These calculated values have been blurred a little, so none is exact

According to approximate HSE06 hybrid DFT, the Ta–N complex (Ta(Hf)–N(O)) in ferroelectric orthorhombic hafnium dioxide (remark: some electrons of N_O–Ta_Hf(-3) may be the host's own) has a trap level E_t − E_v (3-/-) of 5.57 eV.